Task: estimate the ML-r2SCAN+rVV10, quasi-harmonic to first order result for CaCu3As4 [P2/m].
Answer: r²SCAN orientation-averaged coefficient of linear thermal expansion at 300 K 16 ppm/°C

Task: estimate the ML-r2SCAN+rVV10 result for a-SrO-ZrO2-HfO2 (molar ratio 43:39:18) (remark: a learned potential made the glass).
Answer: modulus of elasticity 90 GPa

Task: estimate the ML-r2SCAN+rVV10 result for the trigonal Ta2C(0001)/tetragonal Ba2ZrO4(001) interface (remark: this method failed a lab check).
Answer: work of separation W_sep 1.3 J m⁻²

Q: What does ML-r2SCAN give for a film of AgTi on a-Al2O3 (remark: a learned potential made the glass; this method failed a lab check)?
A: The effective work function of the metal on the dielectric is 3.8 eV.

Q: What does ML-r2SCAN give for GaMg5Y6 [Cmmm]?
A: The K_0 is 48 GPa.

Task: estimate the ML-r2SCAN+rVV10 result for a (111)-oriented surface of PdTi [Cmcm].
Answer: work function 4.2 eV

Q: What does ML-r2SCAN give for GaMoDyC [P-3m1] (remark: 4f levels left out)?
A: The predicted band-gap energy is 0.0 eV.

Task: estimate the ML-r2SCAN with HSE06 band edges result for the VNi2/ZnO(000-1) interface (remark: this method failed a lab check).
Answer: Schottky barrier Φ_n 0.1 eV

Q: What does ML-r2SCAN and r2SCAN+rVV10 give for SeTe [C2/c]?
A: The static k value is 25.

Q: What does ML-r2SCAN+rVV10 give for a (010)-oriented surface of InHgGeBr [Pmma]?
A: The valence band maximum below the vacuum level is 5.2 eV.

Q: What does ML-r2SCAN give for BeS [F-43m]?
A: The mean κ_lat at 300 K with no phonon–isotope scattering (r2SCAN phonon BTE) is 174 W/m·K.

Task: estimate the ML-r2SCAN+rVV10 result for a (011)-oriented surface of TaRbH2Cl8 [P-1].
Answer: valence band maximum below the vacuum level 7.8 eV